According to ML-r2SCAN, Ta$_{3}$B$_{4}$/α-Ga$_{2}$O$_{3}$(0001) has an interfacial energy of 0.2 J m⁻². According to ML-r2SCAN with hybrid band edges, MoS$_{2}$ monolayer with an a-La$_{0.8}$Zr$_{0.2}$O$_{1.6}$ overlayer (remark: a learned potential made the glass; this method failed a lab check) has a conduction band offset E$_{c}$(La$_{0.8}$Zr$_{0.2}$O$_{1.6}$) − E$_{c}$(MoS$_{2}$) of 3.7 eV. At the ML-r2SCAN level, Ba$_{6}$Ga$_{9}$Cu$_{3}$Sn$_{8}$Ge$_{4}$ (P-4m2, #115) shows an estimated energy band gap of 0.0 eV. At the ML-r2SCAN+rVV10 with HSE06 band edges level, zirconium substituting for yttrium (Zr$_{Y}$) in YCuTe$_{2}$ (yttrium copper telluride) (P3m1, #156) (remark: further charges may be stable) shows a (+1/0) donor level above the valence band of 0.7 eV. At the ML-r2SCAN level, the (3 1 0) Ga$_{8}$Mg$_{4}$Sn$_{4}$NS$_{15}$ surface (Cm, #8) shows a surface energy per unit area of 0.5 J m⁻². According to ML-r2SCAN, Be$_{5}$Zn$_{5}$In$_{2}$Te$_{12}$ (beryllium zinc indium telluride) (P6$_{3}$22, #182) (temperature: 300) has an isotopically pure average lattice thermal conductivity at 300 K (r2SCAN, BTE) of 4 W m⁻¹ K⁻¹. According to ML-PBE0, Ca$_{3}$ZrTi$_{2}$Ge$_{3}$O$_{15}$ (C2/c, #15) (remark: without LO-TO splitting) has a highest Γ-point phonon frequency of 882 1/cm. At the ML-HSE06 + SOC level, the InAs$_{0.0625}$Sb$_{0.9375}$–In$_{0.5625}$Ga$_{0.4375}$Sb heterointerface, strained to InP (001) (remark: this method failed a lab check) shows a valence band offset E$_{v}$(InAs$_{0.0625}$Sb$_{0.9375}$) − E$_{v}$(In$_{0.5625}$Ga$_{0.4375}$Sb) of 0.1 eV. At the ML-r2SCAN level, FeB$_{4}$/H-terminated diamond(111) shows an interfacial energy of 1.4 J m⁻². According to ML-r2SCAN, Sc$_{3}$P$_{3}$N$_{8}$ (P4$_{3}$32, #212) has an ε$_{∞}$ (r2SCAN) of 6.0. At the ML-r2SCAN+rVV10 level, a two-layer Nb$_{2}$PtS$_{6}$ slab (remark: this method failed a lab check) shows a separation energy per unit area of 0.35 J m⁻². At the ML-r2SCAN+rVV10 level, non-crystalline La$_{0.69}$Si$_{0.31}$O$_{1.103}$N$_{0.368}$ (remark: a learned potential made the glass) shows a modulus of elasticity in tension of 83 GPa. According to ML-r2SCAN and r2SCAN+rVV10, Cs$_{4}$CdSb$_{2}$F$_{12}$ (R-3m, #166) has a high-frequency dielectric constant of 2.5. According to ML-r2SCAN, BaTaSbO$_{6}$ (P-1, #2) has an electron effective mass of 0.9 mₑ. According to ML-revTPSS, Mn$_{6}$PbSn intermetallic (Pbam, #55) has a formation energy from the elements of 0.2 eV atom⁻¹. According to ML-r2SCAN, VSb2 on 4H-SiC(000-1) has an interfacial energy of 1.6 J m⁻². According to ML-r2SCAN with HSE06 band edges, magnesium substituting for gallium (Mg$_{Ga}$) in GaScF$_{6}$ (gallium scandium fluoride) (R-3, #148) (remark: further charges may be stable) has an acceptor ionization energy (0/-1) of 2.8 eV. At the ML-r2SCAN with HSE06 band edges level, fluorine substituting for oxygen (F$_{O}$) in MgCO$_{3}$ (R-3c, #167) (remark: further charges may be stable) shows a (+1/0) donor level above the valence band of 4.1 eV. According to ML-r2SCAN+rVV10 with HSE06 band edges, Ba(110)/rock salt-type BaO(001) has an electron injection barrier of 0.0 eV. According to ML-r2SCAN+rVV10 with HSE06 band edges, rhombohedral CdCl$_{2}$(0001) grown on hexagonal BaAl$_{2}$O$_{4}$(0001) has a valence band offset E$_{v}$(CdCl$_{2}$) − E$_{v}$(BaAl$_{2}$O$_{4}$) of -2.2 eV. At the ML-r2SCAN+U level, Nb$_{2}$V$_{3}$Sn$_{3}$O$_{16}$ (niobium vanadium tin oxide) (C2/c, #15) shows an estimated energy band gap of 0.5 eV. According to ML-r2SCAN, Sr$_{2}$Pt$_{3}$Al$_{9}$ intermetallic (Cmcm, #63) has an unscreened plasma frequency of 3.0 eV. At the ML-r2SCAN with hybrid band edges level, amorphous Nb2Sr2O7 on Ga2AsP (remark: a learned potential made the glass; this method failed a lab check) shows a conduction band offset E$_{c}$(Nb$_{2}$Sr$_{2}$O$_{7}$) − E$_{c}$(Ga$_{2}$AsP) of 1.0 eV. According to ML-r2SCAN with HSE06 band edges, Br on Se's site in MgZnSe2 (I-42d) (in the growth that favours it most) (remark: further charges may be stable) has a defect formation energy at mid-gap of 0.2 eV.